Crystal & Space group & System & Theory & Remark & Result \\
\hline
amorphous Y$_{0.62}$B$_{0.25}$Hf$_{0.13}$O$_{1.565}$ & - & - & ML-r²SCAN with HSE06's shift & a learned potential made the glass; this method failed a lab check & estimated optical band gap (Tauc) 5.73 eV \\
WSi$_2$(110)–ZrS$_2$ monolayer interface & - & - & ML-r²SCAN+rVV10 & - & unrelaxed work of separation W$_{sep}$ 1.03 J/m^2 \\
amorphous GeAlYO$_x$N$_y$ (Ge:Al:Y = 85:9:6, O:N = 80:20) & - & - & ML-DFT-r2SCAN & a learned potential made the glass & estimated band gap (tail states included) 2.88 eV \\
As$_3$Ga$_4$Ge$_3$Ir$_2$PSi & Cm & - & ML-r²SCAN+rVV10 & - & bulk elastic modulus 106 GPa \\
NiO$_{12}$Ru$_2$Sr$_6$ & C2/m & - & ML-r²SCAN+U & without LO-TO splitting & highest optical phonon frequency at Γ 773 cm-1 \\
(001)-oriented NbSnZr surface & I4/mmm & - & ML-DFT-r2SCAN & - & E$_{surf}$ 1.20 J/m^2 \\
interface between Li and GaN(000$\bar{1}$) & - & - & ML-r²SCAN with HSE06 band edges & this method failed a lab check & barrier height Φ$_{Bn}$ 0.76 eV \\
wolfram & Pm$\bar{3}$n & dilute limit of Al doping & ML-DFT-r2SCAN & - & dissolution energy from the elemental solute 0.01 eV \\
amorphous SiZrO$_x$N$_y$ (Si:Zr = 63:37, O:N = 68:32) & - & - & ML-r²SCAN with HSE06's shift & a learned potential made the glass; this method failed a lab check & estimated optical band gap (Tauc) 3.95 eV \\
AgF$_4$MnRb & P2$_1$/m & - & ML-r²SCAN+U+rVV10 & - & conduction-band effective mass 0.59 mₑ \\
Co$_3$La$_2$Sb$_8$Y$_2$ & Pmn2$_1$ & - & ML-DFT-r2SCAN & - & formation enthalpy -0.76 eV/atom \\
NiRhMg & F-43m & - & ML-r²SCAN+rVV10 & - & bulk elastic modulus 147 GPa \\
ILiO$_6$Ti & R$\bar{3}$ & - & ML-r²SCAN+rVV10 & - & bulk elastic modulus 78 GPa \\
amorphous Si$_{0.5}$Ba$_{0.46}$Al$_{0.04}$O$_{1.52}$ & - & - & ML-r²SCAN+rVV10 & a learned potential made the glass & Young modulus 53 GPa \\
(001)-oriented Co$_2$N$_2$Sr surface & I4/mcm & - & ML-DFT-r2SCAN & - & vacuum work function 1.63 eV \\
amorphous Ge$_{0.28}$Si$_{0.05}$S$_{0.67}$ & - & - & ML-DFT-HSE06 & a learned potential made the glass & estimated band gap (tail states excluded) 3.08 eV \\
Pca21 PtGeSe(010) on Fm-3m Al(100), fit 2 & - & - & ML-r²SCAN+rVV10 & this method failed a lab check & work of separation (WoS) 1.57 J/m^2 \\
(10$\bar{1}$2)-oriented Ag$_2$Si surface & P6/mmm & - & ML-DFT-r2SCAN & - & E$_{surf}$ 0.65 J/m^2 \\
interface between HfC and Si(001), with Sc segregated at the interface & - & - & ML-DFT-r2SCAN & - & interface energy per unit area 0.98 J/m^2 \\
Ba$_2$N$_3$Ta & Cmc2$_1$ & - & ML-DFT-HSE06 & - & estimated E$_g$ 3.04 eV \\
InV$_2$Zn$_9$ & P4/mmm & - & ML-DFT-r2SCAN & - & estimated E$_g$ 0.00 eV \\
Mg$_2$NaS$_4$Y & P$\bar{3}$m1 & - & ML-DFT-r2SCAN & - & total (electronic + ionic) dielectric constant 10.7 \\
C$_4$H$_{10}$Cl$_2$CuN$_2$O$_4$ & C2/c & - & ML-r²SCAN+rVV10 & - & hole effective mass 11.8 mₑ \\
Ni$_3$Sn$_4$(001) [C2/m] on Sb$_2$S$_3$(100) [Pnma] & - & - & ML-r²SCAN+rVV10 & this method failed a lab check & work of separation (WoS) 0.71 J/m^2 \\